Values estimated by a neural network for known or invented materials (not simulated directly)

When amorphous Sr0.57Si0.43O0.57N0.57 is calculated with ML-r²SCAN (remark: a learned potential made the glass), the static relative permittivity is 12.7.